Compound & Space group & Case & Method & Remark & Result \\
\hline
Ca$_{3}$Cl$_{2}$Gd$_{2}$IInO$_{18}$ & P-31c, trigonal & interstitial I (I$_{\mathrm{i}}$) & ML-r2SCAN with HSE06 band edges & further charges may be stable & transition level above valence band (0/-1) 3.15 eV \\
Al$_{5}$Be$_{4}$O$_{16}$Zn$_{3}$ & P-1, triclinic & - & ML-HSE06 & - & estimated band gap 0.42 eV \\
amorphous Si94Al4Mg2 oxide & - & - & ML-HSE06 & a learned potential made the glass & estimated gap with tail states 6.22 eV \\
GdO$_{4}$Os & Cmcm, orthorhombic & - & ML-HSE06 & - & estimated band gap 1.97 eV \\
Fe$_{3}$Ir$_{8}$ & C2/m, monoclinic & (3 1 -1) surface plane & ML-r2SCAN & - & adsorption energy of H by r2SCAN -0.68 eV \\
KOTeY & P4/nmm, tetragonal & (1 0 2) surface plane & ML-r2SCAN & - & ionization potential 3.61 eV \\
interface between Ce(111) and TaN(110) (rock salt type) & - & - & ML-r2SCAN+rVV10 & this method failed a lab check & work of separation 3.77 J/m² \\
amorphous Fe56B24Co9Zn11 & - & - & ML-r2SCAN & a learned potential made the glass & density 7.38 g/cm³ \\
B$_{2}$C$_{14}$CsLi & P-6m2, hexagonal & - & ML-GW (G0W0@r2SCAN) & - & estimated band gap 0.64 eV \\
HfNi electrode on amorphous SiO$_{2}$ & - & - & ML-r2SCAN & a learned potential made the glass; this method failed a lab check & effective work function 3.79 eV \\
BaLa2S4 & I-42d & Ba on La's site, in the growth that favours it most & ML-r2SCAN+rVV10 with HSE06 band edges & further charges may be stable & formation energy with Fermi level in mid gap 0.08 eV \\
CuO$_{5}$OsSb & Cc, monoclinic & - & ML-B3LYP & without LO-TO splitting & top optical phonon 790 cm⁻¹ \\
Ag$_{3}$HCS$_{2}$O$_{10}$ & P-1, triclinic & - & ML-r2SCAN & - & bulk modulus 37.5 GPa \\
AgPt$_{3}$ & Pm-3m, cubic & - & ML-r2SCAN & - & energy of formation 0.00 eV per atom \\
FeSi$_{4}$Ta$_{5}$ & P4/mmm, tetragonal & (1 1 1) surface plane & ML-r2SCAN & - & work function 4.44 eV \\
NaNbO(SeO3)2 & Cmcm & - & ML-r2SCAN+rVV10 & - & mean electron mass 1.53 electron masses \\